# A fitted model's guesses for materials that may not exist (not calculations)

CsLi3Cl4 (Cmcm), (001) surface
functional: ML-r²SCAN
valence band maximum below the vacuum level: 6.7 eV

a-Y14.4Al13.3Si10.2O62
functional: an ML model of a learned potential
mass density: 3.7 g/cm^3

amorphous Pt85Mg9Al6 oxide
functional: ML-r2SCAN+rVV10
remark: a learned potential made the glass
Young's modulus of elasticity: 84 GPa

W (110) in contact with MoO3 (100)
functional: ML-r2SCAN+rVV10
remark: this method failed a lab check
ideal work of separation (W_sep): 2.5 J/m^2

amorphous Zn/W-doped In2O3 (15 cation % Zn and 5 cation % W)
functional: ML-r²SCAN
remark: a learned potential made the glass
low-frequency dielectric constant: 17

a-Al22La20.3O46.2N11.5
functional: ML-r2SCAN with HSE06's shift
remark: a learned potential made the glass; this method failed a lab check
estimated Tauc bandgap Eg: 4.1 eV

ZrNi5Zn2 (I4/mmm)
functional: ML-r²SCAN
plasma energy ħω_p: 3.1 eV

ML PdS2/Zn (10-10)
functional: ML-r2SCAN+rVV10
unrelaxed work of separation W_sep: 0.4 J/m^2

Al2Ag4Ba3 (C2/m, no. 12)
functional: ML-r²SCAN
plasma energy ħω_p: 2.8 eV

a-Y27.6Mg11.7Si2.5O58.2
functional: an ML model of a learned potential
mass density: 4.5 g/cm^3

a-Y35.5Ba7.8O48.2N8.5
functional: ML-r²SCAN
remark: a learned potential made the glass
low-frequency dielectric constant: 19

Y9Mg3Sn12Pd14 (Pmc21)
functional: ML-r²SCAN
plasma energy ħω_p: 2.8 eV

Ag2ZrTe3 (P21/m), Te vacancy, in the growth that favours it most
functional: ML-r2SCAN+rVV10 with HSE06 band edges
remark: further charges may be stable
formation energy ΔEf with the Fermi level at the center of the bandgap: 1.8 eV

β-AlGa0.75In0.25O3/β-Al0.5In0.25Ga1.25O3 interface on a (010) β-Al0.75In0.5Ga0.75O3 substrate
functional: an ML model of a dielectric-dependent hybrid + spin-orbit coupling
remark: this method failed a lab check
conduction band lineup (second layer measured from the first layer): -0.4 eV

ZrAs2 (zirconium diarsenide) (P-3m1, no. 164), (0001) surface
functional: ML-r²SCAN
surface formation energy: 0.1 J/m^2

SrO (strontium monoxide) (P63mc, no. 186), Sr diffusion via vacancies, ion charge: 2, path: the easiest
functional: ML-HSE06 on a learned potential's paths
E_mig: 1.0 eV

LaAgSn (P63mc), (11-20) surface
functional: an ML model of the study of adsorption in HSE06+D4 (starting from r2SCAN's structures)
adsorption energy E_ads of CO calculated using HSE06 with the D4 dispersion correction: -1.4 eV

P63mc InN(0001)A on I41/a NbO2(100)
functional: ML-r2SCAN+rVV10 with HSE06 band edges
valence band lineup (film measured from the substrate): -0.6 eV

AlAs0.75P0.25/In0.25Al0.75As0.25P0.75 on GaAs(001)
functional: ML-HSE06 + spin-orbit coupling
remark: this method failed a lab check
valence band lineup (first layer measured from the second layer): 0.1 eV

tetragonal MgSiAs2 (001)/orthorhombic AlInN2 (100) [wurtzite (11-20)] interface
functional: ML-r2SCAN+rVV10 with HSE06 band edges
valence band lineup (film measured from the substrate): 1.3 eV

AgInW2O8 (P2/c), interstitial H
functional: ML-HSE
remark: further charges may be stable
(0/1+) thermodynamic transition level above the valence band edge: 2.8 eV

Os3CoTa3HfSb4 (R3m, no. 160), (01-15) surface
functional: ML-r²SCAN
valence band maximum below the vacuum level: 4.2 eV

Ca2ZrNi9 (Pm), (001) surface
functional: ML-r²SCAN
surface formation energy: 1.6 J/m^2

C8H8ClNO2 (P21, no. 4), (11-1) surface
functional: ML-r2SCAN+rVV10
surface formation energy: 0.1 J/m^2